At the ML-r2SCAN with HSE06 band edges level, Zn incorporated on the Al sublattice in GaAlAs₂ in I4̄2d, no. 122 (in the growth that favours it most) (remark: further charges may be stable) shows a formation energy with Fermi level in mid gap of -0.20 eV. At the ML-DFT (r2SCAN) level, MnRhPt₂ in P4/mmm, no. 123 shows a plasma frequency of 5.46 eV. According to ML-DFT (r2SCAN), Sr₃(AsO₄)₂ in P3̄m1, no. 164 (remark: without LO-TO splitting) has a highest zone-center phonon of 884 cm⁻¹. At the ML-r2SCANh level, MnAs₂O₆ in P3̄1m, no. 162 shows a predicted band gap of 3.60 eV. According to ML-r2SCAN+rVV10, Ca₂SeCl₂ in R3̄m, no. 166 has an electron effective mass of 0.78 electron masses. According to ML-r2SCAN+rVV10, glassy SiAsS (atomic ratio Si:As:S = 19:30:51) (remark: a learned potential made the glass) has a formation energy of -0.33 eV/atom. At the ML-DFT (r2SCAN) level, a neutral vacancy on the O sublattice in Mg₂GeO₄ in I4̄2d, no. 122 (O-rich) shows a formation energy of 4.38 eV. According to ML-r2SCAN+rVV10, the (10-10) surface of GaSb in P63mc (from the bulk band edges) has an ionization energy of 4.51 eV. According to ML-r2SCAN with HSE06's shift, amorphous Si11Se41Ta48 (remark: a learned potential made the glass; this method failed a lab check) has a predicted Tauc gap of 2.33 eV. At the ML-DFT (r2SCAN) level, KLiHgS₂ in I4̄m2, no. 119 shows a predicted band gap of 1.45 eV. At the ML-hybrid DFT (HSE06) level, Sm3Pd7Ga4 in C2/m (remark: 4f levels left out) shows a predicted band gap of 0.00 eV. At the ML-DFT (r2SCAN) level, the Al₂O₃/Sb₃Al interface, with 2 O/nm² at the interface (remark: a learned potential made the glass; this method failed a lab check) shows an effective work function of 4.28 eV. According to ML-r2SCAN+rVV10, amorphous Si49Ta28Hf23 oxide (remark: a learned potential made the glass) has a density of 5.16 g/cm³. According to ML-DFT (r2SCAN), the (130) surface of HfTiNb4O8N4 in C2/m has an ionization energy of 6.28 eV. At the ML-r2SCAN+rVV10 level, Mn₂TiTe₆ in P3̄m1, no. 164 shows a shear modulus of 16.1 GPa. According to an ML model of the study of adsorption in HSE06+D4 (starting from r2SCAN's structures), a CdPtSb(1 0 0) slab in F4̄3m, no. 216 has an adsorption energy of H by HSE06+D4 of -0.27 eV.